Compound, Space group, System, Functional, Remark, Result
ZnCdSb2, P212121, Ni_Cd defect, "an ML model of the study of a defect (r2SCAN+rVV10, against HSE06's band edges)", further charges may be stable, "formation energy of the defect with the Fermi level at mid-gap, under growth conditions that favour it 1.1 eV"
Rb6BaS4, P63mc, "(11-20) surface, from the bulk band edges", ML-hybrid DFT (HSE06), -, ionization potential (IP) 3.3 eV
Al0.375Ga0.625As/In0.25Al0.75As0.6875Sb0.3125 on InP(001), -, -, ML-HSE06+SOC, this method failed a lab check, conduction band offset ΔE_c (positive if lower in Al0.375Ga0.625As) 0.4 eV
interface between Zn (0001) and Si-ended X1 oxyorthosilicate-type La2SiO5 (010), -, -, ML-r2SCAN+rVV10, this method failed a lab check, work of interfacial separation per unit area 0.6 J m⁻²
AlGaAs2 (001) contacted by Ta2Ni, -, -, ML-DFT (r2SCAN), -, interfacial energy γ 0.9 J m⁻²
NaSbP2O8, C2/m, "V_O (q = 0) defect, O-rich", ML-DFT (r2SCAN), -, E_form 3.3 eV
SnMgTeO6, P-31c, (0001)-oriented surface, ML-DFT (r2SCAN), -, ionization potential (IP) 7.9 eV
Mg2TeSe, R-3m, (10-14) surface, ML-r2SCAN+rVV10, -, ionization potential (IP) 4.8 eV
NaPTe, P21/c, -, ML-DFT (r2SCAN), without LO-TO splitting, highest optical phonon frequency at Γ 421 1/cm
In2AuTe2, Ibam, -, ML-r2SCAN+rVV10, -, shear modulus G 14 GPa
ZrNCl monolayer/RhTe2 interface, -, -, ML-r2SCAN+rVV10 with HSE06 band edges, this method failed a lab check, Schottky barrier Φ_n 0.5 eV
"orthorhombic LaGaO3 (001)/pyroxene-type BiGaO3 (001) junction, coincidence cell 2", -, -, ML-r2SCAN+rVV10 with HSE06 band edges, -, valence band offset ΔE_v (positive if lower in BiGaO3) -0.9 eV